Estimates for ideal, clean interfaces

{"formula": "hexagonal Ti(10-10) covered by tetragonal Ba2Nb5O9(001)", "xc": "estimated r2SCAN+rVV10", "interfacial work of separation [J m-2]": 3.08}
{"formula": "rhombohedral RbTbSe2(10-11) covered by tetragonal W5Si3(110)", "xc": "estimated r2SCAN+rVV10", "remark": "this method failed a lab check: work of separation", "interfacial work of separation [J m-2]": 1.15}
{"formula": "P6/mmm AlB2(10-11) on P-3m1 Ge2As2Te5(0001)", "xc": "estimated r2SCAN+rVV10", "remark": "this method failed a lab check: work of separation", "interfacial work of separation [J m-2]": 0.56}
{"formula": "cubic ZnSe(111)A covered by trigonal Co2AlSi2(0001)", "xc": "estimated r2SCAN+rVV10", "remark": "this method failed a lab check: work of separation", "interfacial work of separation [J m-2]": 1.01}